Rough figures, taken from calculations and perturbed at random

approximate r2SCAN run on zinc-blende GaP, Sb_i carrying total charge +1 finished: migration barrier (in all three dimensions) = 1.39 eV
approximate HSE06 run on cuprite Cu2O, one Zn atom in place of a host Cu atom paired with the N-on-O substitution at nearest-neighbour distance finished: charge-neutral pair binding energy = 1.76 eV
approximate HSE06 run on wurtzite GaN, B_Ga substitutional defect and a single Fe atom replacing Ga side by side finished: binding energy (positive if they attract) (B_Ga(0) + Fe_Ga(-1) → B_Ga–Fe_Ga(-1)) = -0.06 eV
approximate HSE06 run on α-quartz SiO2 [P3221], Al on Si's site next to interstitial Li (remark: some electrons of Al_Si–Li_i(-2) may be the host's own; the host may rearrange around Li_i(-1)) finished: equilibrium binding energy at the conduction band's bottom = -0.3 eV
approximate HSE06 run on α-Al2O3 [R-3c], one Ti atom in place of a host Al atom paired with one H atom in an interstitial position at nearest-neighbour distance finished: binding energy, neutral complex from neutral partners = 1.87 eV
approximate HSE06 run on β-Ga2O3 [C2/m], substitutional Sn on the Ga site immediately neighbouring a single H interstitial finished: binding energy for Sn_Ga(+1) + H_i(+1) → Sn_Ga–H_i(+2) = -0.3 eV
approximate HSE06 run on zinc-blende CdTe, Cd vacancy beside substitutional P on the Te sublattice (remark: the host may rearrange around P_Te–v_Cd(+1); P_Te–v_Cd can rearrange into a lower defect; the host may rearrange around P_Te(+1)) finished: pair binding energy (P_Te(+1) + v_Cd(0) → P_Te–v_Cd(+1)) = 1.94 eV
approximate HSE06 run on baddeleyite-type HfO2, complex of C in place of one O atom and Nb replacing a Hf atom (remark: C_O–Nb_Hf(+7) may not be converged; the host may rearrange around C_O(+6); C_O(+6) may not be converged) finished: binding energy at E_F = the host's own trapped hole's level = -0.77 eV
approximate HSE06 run on SiGe, ordered as zinc blende (the real alloy is random), B_Si-F_i complex (remark: B_Si–F_i(0) can rearrange into a lower defect; B_Si–F_i can rearrange into a lower defect; B_Si(-1) can rearrange into a lower defect; F_i can rearrange into a lower defect) finished: binding energy with the Fermi level at mid-gap = 0.58 eV
approximate HSE06 run on cubic Sc2O3 [Ia-3], vacancy on the O site beside Si in place of one Sc atom finished: +3/+2 thermodynamic level (from VBM) = 3.39 eV
approximate HSE06 run on TiO2 [I41/amd], C migration by the vacancy mechanism, anatase, on O's site, paired with a vacancy of O, charge 0 finished: energy barrier for diffusion (excluding formation) (along [0 1 0]) = 1.75 eV
approximate HSE06 run on InP, F(i), q = -1, zinc-blende finished: kinetic barrier to long-range diffusion (in all three dimensions) = 1.25 eV
approximate HSE06 run on Hf0.5Zr0.5O2 in hafnia's polar orthorhombic form, with Hf and Zr in alternate (001) planes, Al at a Hf site next to Ga replacing a Hf atom (remark: some electrons of Al_Hf–Ga_Hf(-4) may be the host's own; Al_Hf–Ga_Hf(-4) may not be converged) finished: transition level for -2/-4 relative to the VBM = 5.62 eV
approximate HSE06 run on β-Si3N4 [P63/m], vacancy on the N sublattice paired with substitutional Mg on the Si site at nearest-neighbour distance finished: -2/-3 transition level relative to the CBM (downward) = 0.55 eV
approximate HSE06 run on 4H-SiC [P63mc], one B atom in place of a host Si atom next to O at an interstitial site (remark: B_Si–O_i can rearrange into a lower defect) finished: energy of the 0/-1 transition above the valence band top = 1.02 eV
approximate HSE06 run on zircon (ZrSiO4), complex of a Zr vacancy and interstitial H (remark: the host may rearrange around v_Zr–H_i(+1); the host may rearrange around v_Zr(0)) finished: fixed-charge binding energy for v_Zr(0) + H_i(+1) → v_Zr–H_i(+1) = 1.61 eV
approximate HSE06 run on zinc-blende ZnTe, nearest-neighbour pair of a single Te vacancy and Cl on the Te sublattice (remark: the host may rearrange around Cl_Te–v_Te(+1)) finished: transition level above valence band (+3/+1) = 0.82 eV
approximate HSE06 run on bixbyite In2O3, Si on the In site beside an Al_In substitution finished: transition level above valence band (+2/+1) = 0.44 eV
approximate r2SCAN run on hafnon, HfSiO4, +5 state of Ta interstitial finished: kinetic barrier to long-range diffusion (along [0 0 1]) = 1 eV
approximate HSE06 run on bulk 2H-WSe2, Ta_W-V_Se pair finished: binding energy (positive if they attract) (Ta_W(-1) + v_Se(0) → Ta_W–v_Se(-1)) = -0.16 eV
approximate HSE06 run on monoclinic ZrO2 [P21/c], gallium atom occupying a zirconium site next to germanium at a zirconium site finished: binding energy in the neutral charge state = 0.5 eV
approximate HSE06 run on hexagonal La2O3, Al replacing a La atom paired with Hf replacing a La atom (remark: a level of Hf_La(0) may be missing) finished: neutral binding energy = 0.26 eV
approximate HSE06 run on wurtzite ZnO, nearest-neighbor pair of Na at a Zn site and Ga on the Zn site (remark: a level of Na_Zn may be missing) finished: binding energy (positive if they attract) (Ga_Zn(+1) + Na_Zn(-1) → Ga_Zn–Na_Zn(0)) = 0.82 eV
approximate HSE06 run on diamond-cubic Ge, N replacing a Ge atom next to a Sn atom occupying a Ge site finished: binding energy (positive if they attract) (between neutral defects) = 0.94 eV